Surrogate-model predictions

Q: What does ML-estimated r2SCAN+rVV10 give for hexagonal Ti2InN (10-10) covered by hexagonal NbSe2 (0001)?
A: The work of separation is 1.32 J m-2.

Task: estimate the ML-estimated r2SCAN+rVV10 result for cubic V3Sb (100) covered by W (100) (Im-3m).
Answer: work of separation 5.56 J m-2

Task: estimate the ML-estimated r2SCAN+rVV10 result for tetragonal Cu2ZnGeSe4 (101) covered by hexagonal ThIr5 (11-21) (remark: this method failed a lab check: work of separation).
Answer: work of separation 2.98 J m-2

Task: estimate the ML-estimated r2SCAN+rVV10 result for Pb(111) on YSi(010) (CrB structure) (remark: this method has passed no lab check, and failed one on pairs that react).
Answer: work of separation 1.35 J m-2

Q: What does ML-estimated r2SCAN+rVV10 give for rhombohedral NaYS2 (10-14) covered by orthorhombic Sb2Se3 (100)?
A: The work of separation is 0.33 J m-2.

Q: What does ML-estimated r2SCAN+rVV10 give for I-43d Y2C3(100) on Fm-3m GeTe(100) (remark: this method failed a lab check: work of separation)?
A: The work of separation is 1.58 J m-2.

Task: estimate the ML-estimated r2SCAN+rVV10 result for cubic HfO2 (111) covered by cubic SiC2N4 (110).
Answer: work of separation 0.44 J m-2

Q: What does ML-estimated r2SCAN+rVV10 give for cubic Si (111) covered by hexagonal Li3As (0001)?
A: The work of separation is 1.21 J m-2.

Task: estimate the ML-estimated r2SCAN+rVV10 result for rhombohedral RbLaS2 (0001) covered by tetragonal Y2BiO2 (103) (remark: this method failed a lab check: work of separation).
Answer: work of separation 0.2 J m-2

Task: estimate the ML-estimated r2SCAN+rVV10 result for orthorhombic Cu2GeTe3 (121) covered by tetragonal NbRu (110).
Answer: work of separation 2.71 J m-2

Task: estimate the ML-estimated r2SCAN+rVV10 result for tetragonal ZnAl2Se4 (100) covered by tetragonal Sr3Ti2O7 (001).
Answer: work of separation 0.3 J m-2

Task: estimate the ML-estimated r2SCAN+rVV10 result for cubic Si (100) covered by cubic HfMo2 (111) (remark: this method failed a lab check: work of separation).
Answer: work of separation 4.42 J m-2

Q: What does ML-estimated r2SCAN+rVV10 give for Pm-3m HfIr3(110) on F-43m GaAs(110) (remark: this method failed a lab check: work of separation)?
A: The work of separation is 3.49 J m-2.

Task: estimate the ML-estimated r2SCAN+rVV10 result for rhombohedral CsICl2 (01-12) covered by rhombohedral Pt2Te3 (0001) (remark: this method failed a lab check: work of separation).
Answer: work of separation 0.17 J m-2

Task: estimate the ML-estimated r2SCAN+rVV10 result for cubic Yb (110) covered by tetragonal InBi (102).
Answer: work of separation 1.9 J m-2

Task: estimate the ML-estimated r2SCAN+rVV10 result for rhombohedral BaGeF6 (11-20) covered by cubic Cu (110) (remark: this method failed a lab check: work of separation).
Answer: work of separation 0.45 J m-2

Q: What does ML-estimated r2SCAN+rVV10 give for tetragonal MnPt (001) covered by orthorhombic V3B4 (110)?
A: The work of separation is 4.14 J m-2.

Q: What does ML-estimated r2SCAN+rVV10 give for monoclinic Nb2Se (001) covered by cubic LaSn3 (110)?
A: The work of separation is 1.02 J m-2.

Task: estimate the ML-estimated r2SCAN+rVV10 result for Cu(001) on Al-ended Ti2AlC(0001) (211 MAX structure) (remark: this method has passed no lab check, and failed one on pairs that react).
Answer: work of separation 3.36 J m-2

Q: What does ML-estimated r2SCAN+rVV10 give for cubic HfIr3 (111) covered by cubic DyH2 (111)?
A: The work of separation is 3.02 J m-2.

Task: estimate the ML-estimated r2SCAN+rVV10 result for rhombohedral YOF (0001) covered by trigonal SnSe2 (0001).
Answer: work of separation 0.39 J m-2

Task: estimate the ML-estimated r2SCAN+rVV10 result for cubic RbBr (100) covered by orthorhombic Co2Si (001) (remark: this method failed a lab check: work of separation).
Answer: work of separation 0.52 J m-2

Task: estimate the ML-estimated r2SCAN+rVV10 result for Fm-3m CaF2(111) on Fm-3m Ar(111).
Answer: work of separation 0.17 J m-2

Q: What does ML-estimated r2SCAN+rVV10 give for Fm-3m PbSe(110) on I-42d AgInSe2(110)?
A: The work of separation is 0.75 J m-2.